Estimates, from a fitted model

# ML-estimated band-gap energy [electron volts]; ML-estimated total thermal conductivity [W/(m K)]; ML-estimated zero-frequency dielectric constant
AgSb$_{0.25}$In$_{0.75}$S$_2$ is 1.87 0.390 19
Cs3Bi1.8Sb0.2Br9 is 2.56 0.232 12
orthorhombic LaCr$_{0.95}$S$_{0.05}$O$_3$ (Pnma, #62) is 2.96 4.33 22
SiTeSe is 1.76 2.87 7.5
Ba$_{1.96}$Sr$_{0.04}$SmInTe$_5$ is 1.34 0.58 17
Sn$_{0.01}$Ti$_{0.99}$O$_2$ (tin titanium oxide) is 3.20 7.3 58
Cs$_3$I$_{0.09}$Sb$_{1.91}$Cl$_9$ is 2.88 0.387 11
Rb$_2$GeC$_3$O$_9$ is 5.60 1.47 6.3
Li1.7Ag0.3TeWO6 is 3.60 1.06 14
Cs$_2$Pt$_{0.75}$Ni$_{0.25}$N$_2$ (cesium platinum nickel nitride) is 1.08 1.41 10
NaSnAsS$_{3.6}$Se$_{0.4}$ is 2.09 0.78 15
Ba$_3$Ga$_6$Si$_5$O$_{22}$ is 5.64 2.58 8
Zn2S0.04Cl1.96O is 4.52 1.83 7.0
BaTm$_2$O$_4$ (barium thulium oxide) is 5.14 2.33 17
Cs2AlBr5 is 5.49 0.426 5.6
Sr0.2Ba1.8YGaTe5 (Cmc21) is 1.08 0.65 16